Surrogate-model predictions for known or invented materials

[ML-r2SCAN meta-GGA] Zr₁₈Al₁₃Mo₅Pt₃ [I4mm]: bulk modulus B_0 = 133 GPa
[ML-r2SCAN meta-GGA] Li₃NbO₄ (lithium orthoniobate) [I4̄3m], Va_O⁰ center, under oxygen-rich conditions: formation energy = 6.41 eV
[ML-r2SCAN meta-GGA] Sc₄Sb₃Se(010) surface [Cmmm]: specific surface energy = 0.54 J/m²
[ML-HSE06 with spin-orbit coupling where it matters, averaged at 300 K, over all directions] ZnSnN₂ (zinc tin nitride) [P2/m]: average hole effective mass (HSE06) = 0.92 m_0
[ML-r2SCAN meta-GGA] Sn (tin) [Fd3̄m], dilute solid solution of manganese: solution energy referenced to the solute's elemental chemical potential = 1.18 eV
[ML-r²SCAN+D3] a-Ge₁₆Se₇₉Te₅ (remark: a learned potential made the glass): formation energy = -0.04 eV atom⁻¹
[ML-r2SCAN meta-GGA] YRh₂/Si(111) stack, with segregated Te: interfacial energy per unit area (γ_int) = -0.54 J/m²
[ML-HSE06 + spin-orbit coupling] InSb₀.₀₆₂₅As₀.₉₃₇₅/Ga₀.₅₆₂₅Al₀.₄₃₇₅Sb heterostructure grown on InP(001) (remark: this method failed a lab check): hole barrier from InAs₀.₉₃₇₅Sb₀.₀₆₂₅ into Al₀.₄₃₇₅Ga₀.₅₆₂₅Sb = -0.44 eV